Estimates from a network trained on simulations for possibly hypothetical materials (not simulated directly):

crystal  method  remark  effective work function [eV]
largely disordered Au3Nb electrode on SiO2  ML-DFT-r2SCAN  a learned potential made the glass; this method failed a lab check  4.58
CoRh electrode on ZrO2  ML-DFT-r2SCAN  a learned potential made the glass; this method failed a lab check  4.68
La3Si on amorphous ZrO2 with 4.5 O/nm² between them  ML-DFT-r2SCAN  a learned potential made the glass; this method failed a lab check  3.46
crystalline Zr3TiN4 electrode on HfSiO4  ML-DFT-r2SCAN  a learned potential made the glass; this method failed a lab check  3.72
largely disordered Sc3Ir electrode on HfO2  ML-DFT-r2SCAN  a learned potential made the glass; this method failed a lab check  3.42
largely disordered SrZr electrode on Al2O3, interfacial oxygen 2 nm⁻²  ML-DFT-r2SCAN  a learned potential made the glass; this method failed a lab check  3.16
Re3Zn electrode on HfO2  ML-DFT-r2SCAN  a learned potential made the glass; this method failed a lab check  3.97